Approximate values: calculated results with some random noise added.

The migration barrier for 3D diffusion obtained with approximate DFT (r2SCAN) for Pd diffusing interstitially in fluorite-type calcium fluoride (Fm-3m, neutral) is about 0.8 eV.
Method: approximate dielectric-dependent hybrid+SOC; property: barrier height for electrons going from La0.5Bi0.5InO3 to SrZrO3; structure: the LaxBi1−xInO3 (x = 0.5)/SrZrO3 heterojunction (substrate: SrZrO3(001)) (remark: this method failed a lab check: barrier for electrons); value: about 1.4 eV.
Within the approximate r2SCAN (VASP, relaxed) approximation, the bulk-to-site segregation energy for Ga for Si in plane 3 (site 1, with 4 Si as neighbours) at a contact of amorphous Ti0.50Si0.50 on Si, sample 7 takes the value -0.9 eV.
Going by approximate DFT (r2SCAN), the lowest energy found at a separation of 4.42 Å relative to the nearest-neighbor pair (charge state -2) for La on Hf's site next to N on O's site in HfO2 (Pca21) should be about -0.2 eV.
The energy change on moving the impurity from the main interface site to the Ge site in the bulk of Si0.5Ge0.5 that approximate hybrid DFT (HSE06) assigns to C in place of Ge or Si at the interface of Si0.5Ge0.5 on Si(110) (1.19×10¹⁴ per cm²) (remark: the alloy is an ordered stand-in) is about 0.1 eV.
Note that the approximate hybrid DFT (HSE06) acceptor ionization energy (0/-) for the (Bi_Si–C_Si) defect complex in silicon is 0.92 eV.
The barrier height for electrons going from PtSeTe to PbO that approximate r2SCAN+rVV10 with HSE06 band edges assigns to a bilayer with PbO on top of PtSeTe is about 1.7 eV.
